Ta3Re3GePbO12 (space group Cmce) by ML-r2SCAN+U → estimated electronic band gap 1.16 eV